Cs2Cu3GaS4 in Ibam, neutral Ga vacancy, Ga-rich by ML-DFT-r2SCAN → energy of formation 3.20 eV
palladium platinum boride (PdPt6B3) in P1 by ML-DFT-r2SCAN → ΔHf -0.22 eV per atom
N3OY4 in R-3m by ML-r²SCAN+rVV10 → ΔHf -2.37 eV per atom
Ba3Sr electrode on a-ZrO2 by ML-DFT-r2SCAN (remark: a learned potential made the glass; this method failed a lab check) → effective metal work function 3.56 eV